{"formula": "tetragonal TaAs(103)/orthorhombic MoO3(100) Schottky contact", "xc": "ML-r²SCAN+rVV10 with HSE06 band edges", "remark": "this method failed a lab check", "Schottky barrier height for electrons [eV]": 0.2}
{"formula": "cubic LaTe(100)/tetragonal CuAlS2(101) Schottky contact", "xc": "ML-r²SCAN+rVV10 with HSE06 band edges", "remark": "this method failed a lab check", "Schottky barrier height for electrons [eV]": 1.0}
{"formula": "I4/m Nb21S8(100) on R-3m MgCN2(01-12)", "xc": "ML-r²SCAN+rVV10 with HSE06 band edges", "remark": "this method failed a lab check", "Schottky barrier height for electrons [eV]": 1.9}
{"formula": "tetragonal TaMoN(001)/stannite Cu2CdGeTe4(001) Schottky contact", "xc": "ML-r²SCAN+rVV10 with HSE06 band edges", "remark": "this method failed a lab check", "Schottky barrier height for electrons [eV]": 0.1}
{"formula": "Immm V3B4(001) on F-43m BP(110), fit 2", "xc": "ML-r²SCAN+rVV10 with HSE06 band edges", "remark": "this method failed a lab check", "Schottky barrier height for electrons [eV]": 1.3}
{"formula": "FeB-type ZrGe(110)/rhombohedral Ca2PI(10-11) Schottky contact", "xc": "ML-r²SCAN+rVV10 with HSE06 band edges", "remark": "this method failed a lab check", "Schottky barrier height for electrons [eV]": 0.9}
{"formula": "hexagonal Ta2GaC(0001)/HgCdSe2(100) (P-4m2) [zincblende (110)] Schottky contact", "xc": "ML-r²SCAN+rVV10 with HSE06 band edges", "remark": "this method failed a lab check", "Schottky barrier height for electrons [eV]": -0.7}
{"formula": "fcc Rh(100)/ThZrO4(001) (P-1) [baddeleyite (001)] Schottky contact", "xc": "ML-r²SCAN+rVV10 with HSE06 band edges", "remark": "this method failed a lab check", "Schottky barrier height for electrons [eV]": 2.2}
{"formula": "Fd-3m NdMg2(111) on R-3 MgPSe3(0001)", "xc": "ML-r²SCAN+rVV10 with HSE06 band edges", "remark": "this method failed a lab check; 4f levels left out", "Schottky barrier height for electrons [eV]": 1.2}
{"formula": "cubic NiAl(110)/hexagonal AlN(10-10) Schottky contact", "xc": "ML-r²SCAN+rVV10 with HSE06 band edges", "remark": "this method failed a lab check", "Schottky barrier height for electrons [eV]": 2.9}
{"formula": "cubic HfN(100)/rhombohedral LaCuO2(01-12) Schottky contact", "xc": "ML-r²SCAN+rVV10 with HSE06 band edges", "remark": "this method failed a lab check", "Schottky barrier height for electrons [eV]": 0.6}
{"formula": "cubic YP(100)/trigonal GeS2(10-10) Schottky contact", "xc": "ML-r²SCAN+rVV10 with HSE06 band edges", "remark": "this method failed a lab check", "Schottky barrier height for electrons [eV]": 1.5}